## K0.5Na0.5SbO3/SrSn0.75Ti0.25O3 on KNbO3(001)
an ML model of a dielectric-dependent hybrid + spin-orbit coupling results
remark: this method failed a lab check
CBM of SrSn0.75Ti0.25O3 relative to K0.5Na0.5SbO3: 3.47 eV

## Ca11ZnIn2Ge9 (space group I-43m)
ML-r2SCAN results
modulus of rigidity (G): 30.4 GPa

## YCuS2 (yttrium copper sulfide) (space group P63/mmc)
ML-r²SCAN+rVV10 results
effective mass of a hole (m*h): 1.07 m_0

## SbTe9 glass
ML-r²SCAN+D3 results
remark: a learned potential made the glass
per-atom formation energy: 0.08 eV atom⁻¹

## Hf2Sn intermetallic (space group Pnma), (101) facet
ML-r²SCAN+rVV10 results
E_vac − EF: 4.18 eV

## Cd2ZnS3 (cadmium zinc sulfide) (space group Cc), point defect P_S
an ML model of the study of a defect (r²SCAN+rVV10, against HSE06's band edges, with one trapped carrier's self-interaction removed) results
remark: further charges may be stable
defect formation enthalpy at mid-gap EF under the growth conditions most favourable to the defect: 1.08 eV

## Ge2AsSe7 glass
ML-r²SCAN with HSE06's shift results
remark: a learned potential made the glass; this method failed a lab check
predicted optical gap E_opt from Tauc extrapolation: 1.75 eV

## a-Ho0.7Hf0.3O1.65 on top of single-layer MoS2
ML-r²SCAN with hybrid band edges results
remark: a learned potential made the glass; this method failed a lab check; 4f levels left out
CBM of Ho0.7Hf0.3O1.65 relative to MoS2: 3.28 eV

## TiPt3 on an AlSb(001) substrate
ML-r2SCAN results
interface energy per unit area: -0.08 J m-2

## aluminum silicon zirconium strontium oxide glass (Al0.48Si0.23Zr0.18Sr0.11O1.65)
ML-r²SCAN+rVV10 results
remark: a learned potential made the glass
Young modulus: 102 GPa

## YSc4As5 (yttrium scandium arsenide) (space group I4/m)
ML-r2SCAN results
K0: 90 GPa

## lead tin zinc gallium oxide glass (Pb0.39Sn0.3Zn0.19Ga0.12O1.36)
ML-r²SCAN with HSE06's shift results
remark: a learned potential made the glass; this method failed a lab check
predicted optical gap E_opt from Tauc extrapolation: 2.73 eV

## MgPt2Al2 intermetallic (space group P-3m1), (0001) facet
ML-RPBE results
DFT-RPBE adsorption energy E_ads of H: -0.17 eV

## Ni3O (space group Cmmm)
ML-r2SCAN results
bulk resistivity at room temperature: 21.4 uOhm cm

## monolayer MoSe2 on Pt(111)
ML-r²SCAN+rVV10 results
unrelaxed separation energy per unit area: 1.09 J m-2

## Si0.802B0.07N0.128:H glass (14 at.% H, density 2.071 g/cm³)
ML-r²SCAN+rVV10 results
remark: a learned potential made the glass
Young modulus: 90 GPa

## KNa2Cd2F7 (space group I4/mmm)
ML-r2SCAN results
conduction-band effective mass: 0.53 m_0

## Ca3Sc4Fe2Pt3 intermetallic (space group P-4)
ML-r2SCAN results
modulus of rigidity (G): 25.3 GPa

## a-Ti0.8Y0.2O1.9 on top of 4H-SiC
ML-r²SCAN with hybrid band edges results
remark: a learned potential made the glass; this method failed a lab check
CBM of Ti0.8Y0.2O1.9 relative to 4H-SiC: -0.41 eV

## Ba2Al2O5 (barium aluminum oxide) (space group C2/m), (001) facet, from the bulk band edges
ML-r2SCAN results
IP: 4.63 eV

## Sm2Ti2O5S2 (space group I4/mmm), point defect Ga_Ti
ML-HSE06 results
remark: further charges may be stable; 4f levels left out
(+/0) defect level above the top of the valence band: 0.01 eV

## K4NaLiP18 (potassium sodium lithium phosphide) (space group Pnna)
ML-r²SCAN and r²SCAN+rVV10 results
optical permittivity ε_opt: 5.04

## crystalline ZrTiN2 on amorphous HfSiO4 with 7 O/nm² between them
ML-r2SCAN results
remark: a learned potential made the glass
unrelaxed interfacial separation energy per unit area: 3.16 J m-2

## Zn(0001)–single-layer Bi2Se3 interface
ML-r²SCAN+rVV10 with HSE06 band edges results
remark: this method failed a lab check
n-type barrier height: -0.78 eV